- LiCl(100)/ScLaN2(010) [Pmc2_1] [wurtzite (10-10)] heterointerface: ML-r2SCAN+rVV10 with HSE06 band edges valence band offset of LiCl with respect to ScLaN2 -3.50 eV
- ZrMo2 contact to AlN(10-10): ML-r2SCAN with HSE06 band edges (remark: this method failed a lab check) Ec − EF at the interface 2.57 eV
- t-HfO2(001)/ZrSi(010), fit 2: ML-r2SCAN+rVV10 (remark: this method failed a lab check) interfacial work of separation 1.49 J/m^2
- orthorhombic HfSnSe4 (Cmmm, No. 65): ML-r2SCAN+rVV10, averaged at 300 K avg. mh* 0.58 m_0
- amorphous Al0.75Mg0.25O1.274N0.067: ML-r2SCAN+rVV10 (remark: a learned potential made the glass) Young's modulus (Y) 148 GPa
- tetragonal ZnI2 (I4cm, No. 108): ML-GW (G₀W₀@r2SCAN) estimated band gap 4.80 eV
- amorphous La73Si27 oxide: ML-r2SCAN meta-GGA (remark: a learned potential made the glass) estimated electronic band gap taking tail states into account 4.20 eV
- crystalline Mo3Ta deposited on a-HfO2, with 4.5 O/nm² at the interface: ML-r2SCAN meta-GGA (remark: a learned potential made the glass; this method failed a lab check) metal gate effective work function 4.13 eV